Approximate values from a learned model for materials that may not exist:

compound & theory & remark & static dielectric constant ε_0 \\
\hline
amorphous Ge49Se21Te30 & ML-r2SCAN meta-GGA & a learned potential made the glass & 27.5 \\
amorphous B61Si22Ta17 oxide & ML-r2SCAN meta-GGA & a learned potential made the glass & 5.42 \\
amorphous Al0.68Si0.32OxNy (N/(N+O) = 0.11) & ML-r2SCAN meta-GGA & a learned potential made the glass & 7.47 \\
amorphous Ta0.87Ga0.11W0.02O2.4 & ML-r2SCAN meta-GGA & a learned potential made the glass & 17.2 \\
amorphous Ge14In9Si25Te52 & ML-r2SCAN meta-GGA & a learned potential made the glass & 16.9 \\
amorphous H19Nb73P8 (ρ = 2.344 g/cm³) & ML-r2SCAN meta-GGA & a learned potential made the glass & 17.2 \\
amorphous Zr oxynitride with 36% N & ML-r2SCAN meta-GGA & a learned potential made the glass & 28.6 \\
amorphous H25N38Si26Ta11 (ρ = 2.419 g/cm³) & ML-r2SCAN meta-GGA & a learned potential made the glass & 9.2 \\
amorphous Ge0.6Hf0.25La0.15OxNy (N/(N+O) = 0.47) & ML-r2SCAN meta-GGA & a learned potential made the glass & 16.2 \\
amorphous Si0.77C0.1N0.13 (ρ = 2.215 g/cm³) & ML-r2SCAN meta-GGA & a learned potential made the glass & 15.8 \\
amorphous Hf41Si34Al25 oxide & ML-r2SCAN meta-GGA & a learned potential made the glass & 10.0 \\
amorphous Y0.52Al0.48O1.5 & ML-r2SCAN meta-GGA & a learned potential made the glass & 13.8 \\
amorphous B0.53Hf0.29Ca0.09Al0.09O1.6 & ML-r2SCAN meta-GGA & a learned potential made the glass & 8.9 \\
amorphous In39Si32W24Ga5 oxide & ML-r2SCAN meta-GGA & a learned potential made the glass & 9.6 \\
amorphous Zr0.89La0.07Al0.04O1.945 & ML-r2SCAN meta-GGA & a learned potential made the glass & 23.7 \\
amorphous Ti0.67Al0.17La0.16O1.835 & ML-r2SCAN meta-GGA & a learned potential made the glass & 25.0 \\
amorphous Y0.58Zr0.28Hf0.14O1.71 & ML-r2SCAN meta-GGA & a learned potential made the glass & 20.5 \\
amorphous Ta51Al40Si5Ge4 oxide & ML-r2SCAN meta-GGA & a learned potential made the glass & 11.9 \\
amorphous Y0.43Si0.38Sr0.19OxNy (N/(N+O) = 0.5) & ML-r2SCAN meta-GGA & a learned potential made the glass & 15.0 \\
Sn47Ta53 glass & ML-r2SCAN meta-GGA & a learned potential made the glass & 20.3 \\
amorphous Mg37N63 at 2.362 g/cm³ & ML-r2SCAN meta-GGA & a learned potential made the glass & 11.3 \\
amorphous Zr0.49Ti0.18Al0.17Ta0.16O1.995 & ML-r2SCAN meta-GGA & a learned potential made the glass & 20.9 \\
non-crystalline 59La$_2$O$_3$-29.1GeO$_2$-12In$_2$O$_3$ (mol%) & ML-r2SCAN meta-GGA & a learned potential made the glass & 21.5 \\
amorphous Hf72La28 oxynitride with 10% N & ML-r2SCAN meta-GGA & a learned potential made the glass & 21.8 \\